Estimated by a model fitted to DFT

TiAl(101)/ScB2(0001) stack | ML-estimated r²SCAN+rVV10 | work of separation 5.61 J/m²
ZrSi(001)/GeF2(101) stack | ML-estimated r²SCAN+rVV10 (remark: this method failed a lab check: work of separation) | work of separation 1.77 J/m²
CaCrO4(100)/CaCN2(11-20) stack | ML-estimated r²SCAN+rVV10 | work of separation 0.64 J/m²
PtIn2(111)/AlTi4N3(0001) stack | ML-estimated r²SCAN+rVV10 | work of separation 3.12 J/m²
YZn(110)/Cu2CdSnTe4(101) stack | ML-estimated r²SCAN+rVV10 (remark: this method failed a lab check: work of separation) | work of separation 2.13 J/m²
CrB(111)/Hf3Te2(001) stack | ML-estimated r²SCAN+rVV10 | work of separation 0.56 J/m²
Pt(110)/K2Pt(110) stack | ML-estimated r²SCAN+rVV10 (remark: this method failed a lab check: work of separation) | work of separation 2.21 J/m²
Nb3Ge(100)/ThO2(111) stack | ML-estimated r²SCAN+rVV10 (remark: this method failed a lab check: work of separation) | work of separation 1.38 J/m²